Machine-learning estimates, not calculations

compound	functional	remark	result
cubic Rh (110) covered by cubic DyH₂ (110)	ML-r2SCAN+rVV10	-	work of separation per unit area 3.58 J m⁻²
cubic CeO₂ (111) covered by orthorhombic LaRh (010)	ML-r2SCAN+rVV10	this method failed a lab check: work of separation	work of separation per unit area 1.55 J m⁻²
cubic LuMg (110) covered by cubic LaRh₂ (111)	ML-r2SCAN+rVV10	-	work of separation per unit area 2.62 J m⁻²
tetragonal Ba₃TiS₅ (001) covered by orthorhombic BeO₂H₂ (011)	ML-r2SCAN+rVV10	-	work of separation per unit area 0.8 J m⁻²
orthorhombic Sr₃As₄ (010) covered by tetragonal Cr₅B₃ (112)	ML-r2SCAN+rVV10	this method failed a lab check: work of separation	work of separation per unit area 2.44 J m⁻²
YSi (111) covered by AgMg (110)	ML-r2SCAN+rVV10	this method has passed no lab check, and failed one on pairs that react	interface separation energy 1.63 J m⁻²
cubic Ni₃Si (110) covered by hexagonal RhTe (101̄0)	ML-r2SCAN+rVV10	-	work of separation per unit area 2.38 J m⁻²
F-43m AlSb(110) on Pm-3m LaAlO3(110)	ML-r2SCAN+rVV10	-	work of separation per unit area 1.18 J m⁻²
P6/mmm TiB2(10-12) on Pnnm PtO2(100)	ML-r2SCAN+rVV10	this method failed a lab check: work of separation	work of separation per unit area 4.57 J m⁻²
P42/mnm IrO2(110) on P6/mmm TiB2(10-12)	ML-r2SCAN+rVV10	-	work of separation per unit area 5.57 J m⁻²
trigonal BaMg₂As₂ (0001) covered by cubic Nb₃Sn (111)	ML-r2SCAN+rVV10	this method failed a lab check: work of separation	work of separation per unit area 2.14 J m⁻²
orthorhombic Sr₂Ge (001) covered by orthorhombic NdRhO₃ (100)	ML-r2SCAN+rVV10	-	work of separation per unit area 2.53 J m⁻²
tetragonal HfSiO₄ (100) covered by hexagonal Ti (0001)	ML-r2SCAN+rVV10	this method failed a lab check: work of separation	work of separation per unit area 1.97 J m⁻²
I4/mcm Mo5Ge3(100) on P42/mnm TaO2(100)	ML-r2SCAN+rVV10	-	work of separation per unit area 1.37 J m⁻²
cubic SrSe (100) covered by hexagonal Ta₃AlC₂ (0001)	ML-r2SCAN+rVV10	this method failed a lab check: work of separation	work of separation per unit area 1.22 J m⁻²
rhombohedral RbHoSe₂ (101̄4) covered by cubic TiN (100)	ML-r2SCAN+rVV10	this method failed a lab check: work of separation	work of separation per unit area 0.66 J m⁻²
I-42m V3S(101) on P42/mnm MgF2(110)	ML-r2SCAN+rVV10	this method failed a lab check: work of separation	work of separation per unit area 0.85 J m⁻²
Pm-3m Cu3Au(100) on R-3m CaCN2(01-12)	ML-r2SCAN+rVV10	this method failed a lab check: work of separation	work of separation per unit area 0.88 J m⁻²
P-62m CaAgAs(10-10) on Fm-3m SrCl2(111)	ML-r2SCAN+rVV10	-	work of separation per unit area 0.57 J m⁻²
cubic CdTe (110) covered by monoclinic BiS₂ (110)	ML-r2SCAN+rVV10	-	work of separation per unit area 0.49 J m⁻²
Pm-3m NbIr3(100) on I-42d CuInS2(101)	ML-r2SCAN+rVV10	this method failed a lab check: work of separation	work of separation per unit area 2.55 J m⁻²
tetragonal SnO (001) covered by tetragonal Pd₄S (001)	ML-r2SCAN+rVV10	this method failed a lab check: work of separation	work of separation per unit area 2.14 J m⁻²
cubic MnS (100) covered by orthorhombic Ru₂Si (010)	ML-r2SCAN+rVV10	this method failed a lab check: work of separation	work of separation per unit area 1.76 J m⁻²
cubic ThTe (110) covered by cubic Au (100)	ML-r2SCAN+rVV10	-	work of separation per unit area 2.36 J m⁻²